These calculated values have been blurred a little, so none is exact

According to approximate r2SCAN meta-GGA, Hfᵢ diffusion in diamond-cubic carbon (1+ charge state, unpaired electrons: 1) (remark: In r2SCAN a form with the displaced host atom further from the guest, or the host further rearranged, lies up to 1.2 eV below the lowest compact form) has a migration barrier (in all three dimensions) of 1.95 eV.
At the approximate HSE06 hybrid DFT level, the complex formed by N at the O position and Sc at the Hf position in ordered Hf₀.₅Zr₀.₅O₂ (Pc) (alloy with ordered site occupancy) shows a binding energy (positive if they attract) (N_O(+2) + Sc_Hf(-1) → N_O–Sc_Hf(+1)) of 0.79 eV.
According to approximate HSE06 hybrid DFT, the complex formed by S at the O position and interstitial F in baddeleyite-type hafnia (remark: S_O–F_i can rearrange into a lower defect; the host may rearrange around F_i(0); F_i can rearrange into a lower defect) has a binding energy (positive if they attract) (S_O(+2) + F_i(0) → S_O–F_i(+2)) of 2.06 eV.
According to approximate HSE06 hybrid DFT, Snᵢ diffusion in θ-aluminum oxide (4+ charge state) (remark: r2SCAN's barrier changed by +0.51 eV from the smaller supercell to the larger, so it may not be converged in the cell's size; In r2SCAN a form with the displaced host atom further from the guest, or the host further rearranged, lies up to 0.4 eV below the lowest compact form; The r2SCAN search in 100 sites also met a path whose top is at only about 1.6 eV) has a migration barrier (along [0 0 1]) of 2.6 eV.